Surrogate-model predictions

| crystal | method | remark | work of separation [J/m²] |
|---|---|---|---|
| α-V3S(110)/hexagonal TiB2(10-12) junction | ML-estimated r²SCAN+rVV10 | - | 4.21 |
| Ca(001) on BaO-terminated BaTiO3(001) | ML-estimated r²SCAN+rVV10 | this method failed a lab check: a work of adhesion's change between two substrates | 0.56 |
| tetragonal Bi2O2Te(103)/trigonal Te(10-10) junction | ML-estimated r²SCAN+rVV10 | - | 0.36 |
| fcc Pb(100)/tetragonal TiAl3(001) junction | ML-estimated r²SCAN+rVV10 | - | 1.79 |
| tetragonal FePt(101)/1T'-MoTe2(001) junction | ML-estimated r²SCAN+rVV10 | - | 1.21 |
| tetragonal TiAlN2(001) [rock salt (100)]/tetragonal NbP(101) junction | ML-estimated r²SCAN+rVV10 | - | 2.05 |
| delafossite PtCoO2(01-12)/hexagonal CrSi2(10-10) junction | ML-estimated r²SCAN+rVV10 | this method failed a lab check: work of separation | 2.85 |
| Pm-3m PrB6(111) on P4/mmm PdHg(101) | ML-estimated r²SCAN+rVV10 | - | 1.82 |
| bcc K(100)/bcc Na(110) junction | ML-estimated r²SCAN+rVV10 | - | 0.28 |
| orthorhombic NbB(001)/rhombohedral Ti2O3(0001) junction | ML-estimated r²SCAN+rVV10 | - | 2.94 |
| SiC(110) (F-43m)/stannite Cu2CdGeTe4(110) junction | ML-estimated r²SCAN+rVV10 | - | 1.2 |
| cubic MgPd(100)/rhombohedral CaCN2(01-12) junction | ML-estimated r²SCAN+rVV10 | this method failed a lab check: work of separation | 0.82 |
| Pm-3n Mo3Ge(100) on P4132 Mo3Al2C(100) | ML-estimated r²SCAN+rVV10 | - | 4.8 |
| orthorhombic ThS2(011)/cubic AlAs(110) junction | ML-estimated r²SCAN+rVV10 | - | 1.07 |
| anti-ThCr2Si2-type Gd2BiO2(101)/hexagonal BaAg5(10-10) junction | ML-estimated r²SCAN+rVV10 | - | 1.31 |
| P63/mmc Hf2S(0001) on Fm-3m NaCl(100) | ML-estimated r²SCAN+rVV10 | this method failed a lab check: work of separation | 0.45 |
| cubic PtAl(110)/rock-salt KI(110) junction | ML-estimated r²SCAN+rVV10 | this method failed a lab check: work of separation | 0.61 |
| trigonal SiTe2(0001)/trigonal La2O3(0001) junction | ML-estimated r²SCAN+rVV10 | this method failed a lab check: work of separation | 0.52 |
| B2 HoMg(100)/hexagonal Hf5Ge3(10-10) junction | ML-estimated r²SCAN+rVV10 | - | 2.84 |
| CuPd(110) on HfC(001) | ML-estimated r²SCAN+rVV10 | this method has passed no lab check, and failed one on pairs that react | 2.85 |
| fluorite-type PtIn2(110)/orthorhombic NiGe(001) junction | ML-estimated r²SCAN+rVV10 | - | 1.89 |
| orthorhombic Cu2GeTe3(101)/post-perovskite CaPtO3(010) junction | ML-estimated r²SCAN+rVV10 | this method failed a lab check: work of separation | 1.39 |
| cubic Mo3Si(100)/fcc Pd(111) junction | ML-estimated r²SCAN+rVV10 | - | 4.59 |
| orthorhombic W2C(111)/α-V3S(101) junction | ML-estimated r²SCAN+rVV10 | - | 4.51 |
| P63/mmc Mg(0001) on P63mc PbI2(0001) | ML-estimated r²SCAN+rVV10 | this method failed a lab check: work of separation | 0.17 |